Surrogate-model predictions

- Fm-3m Pt(111) on P63/mmc SrCuAs(0001): ML-estimated r²SCAN+rVV10 (remark: this method failed a lab check: work of separation) work per unit area to separate the interface into two free surfaces 1.72 J m⁻²
- ZrH2(101) deposited on cubic CdS(100): ML-estimated r²SCAN+rVV10 (remark: this method failed a lab check: work of separation) work per unit area to separate the interface into two free surfaces 1.73 J m⁻²
- SrTl(110) deposited on Hf(0001): ML-estimated r²SCAN+rVV10 work per unit area to separate the interface into two free surfaces 2.26 J m⁻²
- Fm-3m ScSb(100) on Fm-3m ThN(100): ML-estimated r²SCAN+rVV10 work per unit area to separate the interface into two free surfaces 1.49 J m⁻²
- BeSiN2(010) deposited on CsCl(110): ML-estimated r²SCAN+rVV10 work per unit area to separate the interface into two free surfaces 0.51 J m⁻²
- Pd3Sn(110) deposited on Pt5Se4(001): ML-estimated r²SCAN+rVV10 work per unit area to separate the interface into two free surfaces 1.9 J m⁻²
- Zr5Te4(100) deposited on Sr3BiN(110): ML-estimated r²SCAN+rVV10 (remark: this method failed a lab check: work of separation) work per unit area to separate the interface into two free surfaces 0.49 J m⁻²
- Pm-3m FeCo(110) on P63/mmc Ru2B3(10-11): ML-estimated r²SCAN+rVV10 work per unit area to separate the interface into two free surfaces 4.67 J m⁻²